Neural-network predictions for possibly hypothetical materials (not first-principles results).

crystal, space group, case, method, remark, (1−/0) charge transition level above the VBM [eV]
BaPd2Se3, "P4_12_12, tetragonal", N substitutional on Se, ML-r²SCAN with HSE06 band edges, further charges may be stable, 0.87
Ca2NpN3, "Cmce, orthorhombic", Ir interstitial, ML-DD-RSH-CAM, further charges may be stable, 1.65
MgZnNiPtS4, "P-1, triclinic", Mn substitutional on Pt, ML-HSE, further charges may be stable, 1.50
AgMg2GaTe4, I-42m, Ag on Mg's site, ML-HSE, further charges may be stable, 0.35
CuAlGeS4, "I-4, tetragonal", Cr substitutional on Cu, ML-r²SCAN with HSE06 band edges, further charges may be stable, 2.72
CdSiAs2 (cadmium silicon arsenide), "I-42d, tetragonal", Al substitutional on Si, ML-HSE, further charges may be stable, 0.02
BiSnSbO6, P-31c, Ga on Sn's site, ML-HSE, further charges may be stable, 0.02
Ba3ScBi3, "C2/m, monoclinic", antisite Bi on the Sc sublattice, ML-HSE, further charges may be stable, 0.87
Ba2B4Se13, "P2_1/c, monoclinic", Au substitutional on Se, ML-HSE, further charges may be stable, 0.89
MgSiF6, P312, O on F's site, ML-r²SCAN with HSE06 band edges, further charges may be stable, 4.99
Al4GeTe7, "Pc, monoclinic", Sb substitutional on Ge, ML-r²SCAN+rVV10 with HSE06 band edges, further charges may be stable, 1.46
AgNb3O8, "Ibam, orthorhombic", W substitutional on Nb, ML-DD-RSH-CAM, further charges may be stable, 3.34